Estimates, from a fitted model

ML-estimated band gap [electron-volts]:
Eu3In2P3.4As0.6 = 0.45
CdAsSe3 = 1.77
Bi0.6Cr0.4SiTe3 = 0.22
In0.53Ga0.37Al0.09La0.01As = 0.92
Ba4Lu2S4I5 (I4/m) = 3.58
Mg2In0.05Ga0.95AsS6 = 2.63
La2FeGeO6 = 1.51
K3Lu0.9Gd0.1Si3O9 = 6.50
Tl4SrSe3 = 1.07
YBS3 = 2.90
Rb3SBr (Pm-3m) = 3.27
NiBr1.88Cl0.12 = 2.77
V2Ge7Cl2O17 (P2/c) = 2.64
PS3 (Imma) = 2.78
Si3N5O5F = 5.21
Ba3Mg2Cd6Ga6S20 = 3.16
Ca0.2Sr0.8Mg2N2 = 2.88
LaSiAgSe4 = 2.45
RbCl0.3Br0.7 = 7.19
La0.96Ce0.04P3O9 = 7.92
Mg0.76Cu0.24Ti2O5 = 2.35
CsPSb2Se10 = 1.69
InAgSnS4 = 1.57
Sb1.97Ni0.03S3 = 1.65